Estimated by a model fitted to DFT

estimated r²SCAN+rVV10 run on P63/mmc WSe2(0001) on Fddd RuAl2(001) finished: work of separation = 0.53 J/m²
estimated r²SCAN+rVV10 run on MoS2(0001) (P63/mmc) deposited on YSF(0001) (P63/mmc) finished: work of separation = 0.21 J/m²
estimated r²SCAN+rVV10 run on NaF(100) (Fm-3m) deposited on SiC(110) (F-43m) finished: work of separation = 0.88 J/m²
estimated r²SCAN+rVV10 run on Au(111) (Fm-3m) deposited on MnTiO3(0001) (R-3) (remark: this method failed a lab check: work of separation) finished: work of separation = 0.99 J/m²